Values estimated by a neural network for known or invented materials (not calculations):

Calculations on orthorhombic BaIn2Se5Sr (Pbca, #61) with ML-r2SCAN meta-GGA yield a valence band DOS mass of 2.2 m0.
Calculations on C28H28N2MgO2Se4 (P-1) with ML-r²SCAN+rVV10 yield a valence band DOS mass of 8 m0.
With ML-r²SCAN+U, we obtain for rhombohedral FeMn2O8V2 (R-3, #148) a valence band DOS mass of 10 m0.
With ML-r²SCAN+rVV10, we obtain for triclinic AsBr3Mo (P-1, #2) a valence band DOS mass of 6 m0.
With ML-r²SCAN+rVV10, we obtain for Sn16H8S4Se4 (P-1) a valence band DOS mass of 0.9 m0.
With ML-r2SCAN meta-GGA, we obtain for monoclinic O9Ta2Zn4 (P2_1, #4) a valence band DOS mass of 4 m0.
Calculations on Si10H22O4SeSn2 (P-1) with ML-r²SCAN+rVV10 yield a valence band DOS mass of 5 m0.
With ML-r²SCAN+rVV10, we obtain for triclinic C15H9BrClF4IO3 (P-1, #2) a valence band DOS mass of 9 m0.
Calculations on triclinic MgNaO4Ra2 (P-1, #2) with ML-r²SCAN+U yield a valence band DOS mass of 6 m0.
With ML-r2SCAN meta-GGA, we obtain for Cs3MoF7 (P4/mbm) a valence band DOS mass of 16 m0.
Calculations on monoclinic CdCr2O7 (P2_1, #4) with ML-r2SCAN meta-GGA yield a valence band DOS mass of 10 m0.
With ML-r2SCAN meta-GGA, we obtain for triclinic Cr3Hf4Na2O24Si3 (P1, #1) a valence band DOS mass of 9 m0.